At the ML-r2SCAN+rVV10, quasi-harmonic to first order level, Rb₇Sb₅ [R-3m] shows a mean linear thermal expansion coefficient at 300 K from r2SCAN of 27.1 ×10⁻⁶ K⁻¹.

At the ML-HSE06 with spin-orbit coupling where it matters, over all directions level, AlCdAgTe₃ [Cc] shows a CBM effective mass of 0.141 mₑ.

According to ML-HSE06 + SOC, the Mg₀.₃₇₅Cd₀.₆₂₅S–Mg₀.₅Zn₀.₅Se heterointerface, strained to GaAs (001) (remark: this method failed a lab check) has a conduction band step from Cd₀.₆₂₅Mg₀.₃₇₅S to Zn₀.₅Mg₀.₅Se of 0.57 eV.

According to ML-r2SCANh, BaGa2SnSe6 [P1] (remark: without LO-TO splitting) has a highest Γ-point phonon frequency of 284 cm⁻¹.